Crystal  Symmetry  Case  Theory  Remark  Transition level above valence band (0/-1) [eV]
zinc molybdenum oxide (ZnMo2O7)  P21  Co_Zn defect  ML-r2SCAN with HSE06 band edges  further charges may be stable  4.49